At the ML-r2SCAN level, a neutral N vacancy in Sc2CoN (space group Cmcm) (N-rich) shows a formation energy E_f of 4.09 eV.
At the ML-r2SCAN+U level, Ta2VO7 (space group Cc) shows an estimated VBM–CBM gap of 1.11 eV.
At the ML-r2SCAN+rVV10 level, ML PtTe2 supported on Cu3Au(111) shows an unrelaxed work of adhesion of 1.16 J/m2.
At the ML-r2SCAN+rVV10 with HSE06 band edges level, I4/mmm MoSi2(110) on Fm-3m Li2O(111) (remark: this method failed a lab check) shows an electron Schottky barrier of 4.24 eV.
According to ML-r2SCAN, SnNi4Mn3 (space group C2/m) has a plasma frequency ω_p of 3.85 eV.
At the ML-r2SCAN level, weberite-type NbLa3O7 (space group Pnma) shows a hole effective mass of 3.19 m₀.
At the ML-r2SCAN with HSE06 band edges level, Sb_Se in Al2Cu2SeS3 (space group C2) (optimal growth conditions for forming the defect) (remark: further charges may be stable) shows an E_form (E_F at midgap) of 1.48 eV.
According to ML-r2SCAN+rVV10, the GaSb(100)/In6S7(100) interface (remark: this method failed a lab check) has a separation work of 0.87 J/m2.
At the ML-HSE06 level, CuFe3Mn2Si3O14 (space group P-1) shows an optical permittivity ε_opt of 3.91.
According to ML-r2SCAN+rVV10, amorphous Si31Ba25Ni25Al19 oxide (remark: a learned potential made the glass) has a Young's modulus E of 62 GPa.
At the ML-r2SCAN level, dilute-limit Fe incorporation in bct In shows a heat of solution with respect to the pure elemental solute of 1.42 eV.
According to ML-r2SCAN, the Cd2SeTe(001)–Zr5Ge3 interface has a specific interfacial energy of -0.18 J/m2.
At the ML-r2SCAN+rVV10 level, the HfO2(010) (Pbca)/Ba2ZnN2(101) interface, lattice match 3 (remark: this method failed a lab check) shows a separation work of 1.24 J/m2.
According to ML-r2SCAN, K2Cr2TiS6 (space group C2/m) has a modulus of rigidity of 29.3 GPa.
At the ML model of the study of a defect (r2SCAN, against HSE06's band edges) level, H_i in ScGeNbO6 (space group Pbcn) (remark: further charges may be stable) shows a defect formation energy for a midgap Fermi level, minimized over the allowed atomic chemical potentials of -0.06 eV.
According to ML-r2SCAN, BaSrIn2Se5 (space group I4/mcm) has a κ_L (avg., isotopically pure, 300 K, r2SCAN-BTE) of 0.66 W/(m K).
At the ML-r2SCAN level, SiO2/HfO2 (amorphous, oxide dipole layer with Be/P = 50/50) (remark: a learned potential made the glass; this method failed a lab check; the HfO2 is largely crystalline) shows a ΔVt of -0.133 V.
At the ML-r2SCAN+rVV10 level, Nb2NiS6 in bilayer form (remark: this method failed a lab check) shows an interfacial work of separation of 0.340 J/m2.
At the ML-r2SCAN+rVV10 level, Ge60Te31Se9 glass (remark: a learned potential made the glass) shows a mass density of 5.35 g cm⁻³.
At the ML model of a dielectric-dependent hybrid with spin–orbit coupling level, the junction between PbTiO3 and BiAl0.5Ga0.5O3 on a (001) BiSc0.25Lu0.75O3 substrate (remark: this method failed a lab check) shows a valence-band offset (PbTiO3 minus BiAl0.5Ga0.5O3) of 0.40 eV.
At the ML-DD-RSH-CAM level, Zr_Ga in GaI3O9 (space group P63) (remark: further charges may be stable) shows a (0/1+) donor level above the valence band of 4.51 eV.
At the ML-r2SCAN+rVV10 with HSE06 band edges level, the PbTe(100)/Ba2SnO4(001) interface shows a valence-band offset (PbTe minus Ba2SnO4) of 2.07 eV.
At the ML-r2SCAN level, Ir3Pt2Ba2Si4 (space group Fmmm) shows a plasma frequency ω_p of 3.17 eV.
At the ML-r2SCAN+rVV10 with HSE06 band edges level, the ScNiSb(100)/TeO3(12-32) interface shows a valence-band offset (ScNiSb minus TeO3) of 3.39 eV.